# Values estimated by a neural network for real and hypothetical materials

* cubic ScTi (Pm-3m), (221) facet: ML-r2SCAN workfunction 3.4 eV
* trigonal Mn4Ta2O9 (P-3c1), neutral O-site vacancy (V_O), O-rich conditions: ML-r2SCAN ΔEf 5.7 eV
* triclinic CsZnBP2O8 (P-1), 300 K: ML-r2SCAN κL (isotopically pure) 1.2 W m⁻¹ K⁻¹
* Fr3PtO4 (P-42m): ML-r2SCAN shear modulus 10 GPa